Crystal; Symmetry; Case; Method; Remark; E_form (E_F at midgap) [eV]
La2ZnSnO6; P2_1/c; Sn vacancy defect (Vac_Sn), Δμ at the growth limit of lowest defect ΔH_f; ML-r2SCAN with HSE06 band edges; further charges may be stable; 2.2